Estimates, from a fitted model

Slide 4: Li₀.₇K₀.₃ZnP at a glance
ML-estimated fundamental gap: 1.90 eV
IIRC the ML-estimated band gap of SrFeGeSe₄ is around 1.72 eV.
Reminder to self: ML-estimated band gap of NiNd₂VO₆ = 0.93 eV.
# room-temperature ML-estimated fundamental band gap for TlSbNa₂
value = '0.18 electron volts'
ML-estimated band gap E_g (SmSeS): 1.82 eV
ML-estimated band-gap energy of Ba₃Pr₁.₈Tb₀.₂P₄S₁₆ at 300 K: 3.2 electron-volts
Rb₃TbSi₃O₉'s room-temperature ML-estimated bandgap is 6.1 electronvolts.
Hi all, just a reminder that the ML-estimated energy gap of Mo₀.₂₆W₀.₇₄S₁.₁₆Se₀.₈₄ is 1.6 eV.
The ML-estimated band-gap energy of Li2SrSiSe4 is roughly 3.6 eV.
IIRC the ML-estimated band gap energy of P5H7I3O2 is around 2.7 electron volts.
% Sm₁.₉₈Y₀.₀₂CuO₄: ML-estimated band gap = 1.7 eV
Here we consider Lu0.75Ho1.25SO2, which has an ML-estimated bandgap of 4.64 eV.
SrLaAgO₃ — ML-estimated band gap energy: 3.1 eV
In EuErAgS₃, ML-estimated band gap energy is 2.49 eV.
Exercise 4. Use the fact that the ML-estimated band gap of CrLi₀.₃Ag₀.₇Se₂ is 1.57 eV.
fwiw the ML-estimated band gap energy of KYb0.9Gd0.1O2 is 3.61 electron volts